Values estimated by a neural network for known or invented materials (not simulated directly):

| Crystal | Theory | Remark | Work of separation [J/m²] |
|---|---|---|---|
| Au(001) on TiSi2(001) (C49 structure) | ML-r²SCAN+rVV10 | this method failed a lab check | 2.77 |
| tin(100) bonded to Pt-terminated PtCoO$_{2}$(0001) | ML-r²SCAN+rVV10 | this method failed a lab check | 4.07 |
| La(111) on ZrO2(111) (baddeleyite structure) | ML-r²SCAN+rVV10 | this method failed a lab check | 1.62 |
| iridium(001) bonded to molybdenum monocarbide (10$\bar{1}$1) | ML-r²SCAN+rVV10 | this method failed a lab check | 5.18 |